Machine-learning estimates (not simulated directly).

ML-r²SCAN+rVV10 predicts that Nb₄CuTe₈ (space group R3m, rhombohedral) (remark: probably metallic, and in good metals electrons carry most of the heat) has a minimum lattice thermal conductivity κ_min of 0.461 W/m·K.
ML-DFT (r2SCAN) gives Ti6NiGe2 (space group P-62m) (remark: probably metallic, and in good metals electrons carry most of the heat) a minimum lattice thermal conductivity κ_min of 1.23 W/m·K.
ML-DFT (r2SCAN) predicts that ScSi6NiIr2Rh (space group I-4m2) (remark: probably metallic, and in good metals electrons carry most of the heat) has a minimum lattice thermal conductivity κ_min of 1.16 W/m·K.
ML-DFT (r2SCAN) gives Sr6Au6Cu17 (space group I-43m) (remark: probably metallic, and in good metals electrons carry most of the heat) a minimum lattice thermal conductivity κ_min of 0.576 W/m·K.
ML-DFT (r2SCAN) predicts that Ba8PdAu4 (space group R-3m) (remark: probably metallic, and in good metals electrons carry most of the heat) has a minimum lattice thermal conductivity κ_min of 0.200 W/m·K.
ML-DFT (r2SCAN) predicts that PtIrIn₁₇VTl₂ (space group I4mm, tetragonal) (remark: probably metallic, and in good metals electrons carry most of the heat) has a minimum lattice thermal conductivity κ_min of 0.392 W/m·K.
ML-DFT (r2SCAN) gives SrLa3Al8 (space group P3m1) (remark: probably metallic, and in good metals electrons carry most of the heat) a minimum lattice thermal conductivity κ_min of 0.806 W/m·K.
ML-DFT (r2SCAN) gives ZnAg₄Si₂S₇ (space group Iba2, orthorhombic) a minimum lattice thermal conductivity κ_min of 0.606 W/m·K.
ML-r²SCAN+U predicts that ZnGeTe3O8 (space group P-1) has a minimum lattice thermal conductivity κ_min of 0.710 W/m·K.
ML-DFT (r2SCAN) predicts that PtHf₇As₂ (space group P3m1, trigonal) (remark: probably metallic, and in good metals electrons carry most of the heat) has a minimum lattice thermal conductivity κ_min of 0.645 W/m·K.
ML-DFT (r2SCAN) predicts that Pd₄MgLa₂Ge₃ (space group P-4m2, tetragonal) (remark: probably metallic, and in good metals electrons carry most of the heat) has a minimum lattice thermal conductivity κ_min of 0.620 W/m·K.
ML-DFT (r2SCAN) gives LiMnNbC (space group P6₃mc, hexagonal) (remark: probably metallic, and in good metals electrons carry most of the heat) a minimum lattice thermal conductivity κ_min of 1.38 W/m·K.
ML-r²SCAN+rVV10 gives Hg₂RbBr₅ (space group P2₁/m, monoclinic) a minimum lattice thermal conductivity κ_min of 0.233 W/m·K.
ML-r²SCAN+rVV10 predicts that Au₂Rh₃Ba₁₆O₃ (space group P4₂/mmc, tetragonal) (remark: probably metallic, and in good metals electrons carry most of the heat) has a minimum lattice thermal conductivity κ_min of 0.260 W/m·K.
ML-DFT (r2SCAN) predicts that CaMnGe (space group P4/nmm) has a minimum lattice thermal conductivity κ_min of 0.83 W/m·K.
ML-DFT (r2SCAN) predicts that IrAg₂Ho (space group Immm, orthorhombic) (remark: probably metallic, and in good metals electrons carry most of the heat) has a minimum lattice thermal conductivity κ_min of 0.591 W/m·K.
ML-DFT (r2SCAN) gives FeSn₂Ti₂ (space group Ibam, orthorhombic) (remark: probably metallic, and in good metals electrons carry most of the heat) a minimum lattice thermal conductivity κ_min of 0.775 W/m·K.
ML-DFT (r2SCAN) gives In₄AgCa₅ (space group P4/mmm, tetragonal) (remark: probably metallic, and in good metals electrons carry most of the heat) a minimum lattice thermal conductivity κ_min of 0.490 W/m·K.
ML-r²SCAN+rVV10 gives Mg₃S₄ (space group C2/m, monoclinic) a minimum lattice thermal conductivity κ_min of 1.14 W/m·K.
ML-DFT (r2SCAN) gives Ir₃Sc₂Si (space group C2/m, monoclinic) (remark: probably metallic, and in good metals electrons carry most of the heat) a minimum lattice thermal conductivity κ_min of 0.93 W/m·K.
ML-DFT (r2SCAN) gives BiNi₂ (space group P-62m, hexagonal) (remark: probably metallic, and in good metals electrons carry most of the heat) a minimum lattice thermal conductivity κ_min of 0.564 W/m·K.
ML-r²SCAN+rVV10 gives ZnK₂S₂ (space group Pbcm, orthorhombic) a minimum lattice thermal conductivity κ_min of 0.534 W/m·K.
ML-DFT (r2SCAN) predicts that YIn3Au4 (space group Immm) (remark: probably metallic, and in good metals electrons carry most of the heat) has a minimum lattice thermal conductivity κ_min of 0.397 W/m·K.
ML-r²SCAN+rVV10 predicts that Ba2MgIn2As4 (space group Aea2) has a minimum lattice thermal conductivity κ_min of 0.473 W/m·K.